Estimated by a model fitted to DFT

- zinc-blende SiGe (F-43m), N on the Ge site beside Au in place of one Si atom, an ordered alloy: ML-HSE06 binding energy (positive if they attract) (between neutral defects) 1.42 eV
- LaAlO3 (R-3c), bromine migration by the interstitial mechanism, rhombohedral, charge +1: ML-estimated r2SCAN migration energy 1.31 eV
- wurtzite GaN (P63mc), Zr_Ga substitution paired with a N_i interstitial: ML-predicted HSE06 binding energy of the neutral pair 2.11 eV
- Si, vanadium interstitial neighboring substitutional Ag: estimated HSE06 binding energy ((Ag_Si-vanadium_i)^{0} from Ag_Si^{-1} + vanadium_i^{+1}, energy released on pairing) 1.85 eV
- monoclinic ZrO2 (P21/c), V_O vacancy next to a nitrogen atom at an interstitial site: estimated HSE06 (remark: shallow levels aren't counted) distance of the 0/-1 level below the conduction band 0.96 eV
- wurtzite AlN, Ni_Al-Zn_Al complex: surrogate HSE06 (remark: shallow levels aren't counted) location of ε(0/-1) above the valence band edge 1.04 eV
- ZnO, substitutional I on the O sublattice diffusing with a O vacancy carrying total charge +1, wurtzite: surrogate r2SCAN kinetic barrier to long-range diffusion 2.72 eV
- α-quartz SiO2 (P3221), C on the Si sublattice and Cu substituting for Si on neighbouring sites: ML-HSE06 (remark: shallow levels aren't counted) ε(-1/-2) above the valence band maximum 3.56 eV
- diamond, Ag replacing a C atom paired with a Pd_C substitution: ML-estimated HSE06 (remark: shallow levels aren't counted) 0/-1 level relative to the VBM 2.08 eV
- HfZrO4 (Pc), nearest-neighbour pair of C substituting for Hf and a single Ti atom replacing Zr, an ordered alloy: estimated HSE06 (remark: shallow levels aren't counted) transition level above valence band (+3/+2) 0.57 eV
- monoclinic HfO2, H_i-Na_i complex: ML-predicted HSE06 fixed-charge binding energy for H_i(-1) + Na_i(+1) → H_i–Na_i(0) 0.54 eV
- bixbyite In2O3, Si at a site normally held by In directly beside one Co atom in an interstitial position: estimated HSE06 binding energy (positive if they attract) (Fermi level at the conduction band's bottom) 0.16 eV
- CuAu-type InGaAs2, Mo_Ga substitutional defect immediately neighbouring substitutional Sc on the Ga site, an ordered alloy: estimated HSE06 (remark: shallow levels aren't counted) position of the +1/0 level above the VBM 0.49 eV
- BN (F-43m), Ca_B-Ti_B pair: ML-HSE06 (remark: shallow levels aren't counted) (+2/+1) level measured from the valence band maximum 0.07 eV
- β-Si3N4, nearest-neighbor pair of Ti replacing a Si atom and a Br_N substitution: estimated HSE06 (remark: shallow levels aren't counted) CBM-referenced depth of ε(+2/+1) 3.49 eV
- β-Ga2O3, Cl_O-W_Ga complex: ML-HSE06 (remark: shallow levels aren't counted) thermodynamic charge transition level (+3/+2) from the valence band 1.94 eV
- bulk 2H-MoS2, Y on Mo's site next to interstitial Mo: ML-predicted HSE06 binding energy (positive if they attract) (Y_Mo(-2) + Mo_i(+1) → Y_Mo–Mo_i(-1)) 1.56 eV
- 4H-SiC, Be on C's site next to Mg on Si's site: estimated HSE06 binding energy with pair and constituents neutral 2.06 eV
- zinc-blende GaAs, Ga substituting for As and one Mg atom in place of a host Ga atom side by side: estimated HSE06 defect-pair binding energy for Ga_As(+1) + Mg_Ga(-1) → Ga_As–Mg_Ga(0) 0.71 eV
- rutile SnO2, nearest-neighbor pair of a zinc atom occupying a tin site and magnesium substituting for tin: ML-HSE06 binding energy of the neutral pair 1.54 eV
- orthorhombic Si2N2O, complex of nitrogen replacing an oxygen atom and the nitrogen vacancy: ML-estimated HSE06 association energy for N_O(+1) + v_N(+1) → N_O–v_N(+2) 1.11 eV
- anatase TiO2, single C atom replacing O in the first coordination shell of an extra F atom between lattice sites: estimated HSE06 (remark: shallow levels aren't counted) +4/+3 level relative to the VBM 2.24 eV
- CdTe (F-43m), N interstitial in charge state +1, zinc-blende: ML-estimated r2SCAN diffusion barrier 0.89 eV
- rutile GeO2, C at an O site next to a K atom at an interstitial site: ML-predicted HSE06 binding energy of the pair in charge state +7 -1.43 eV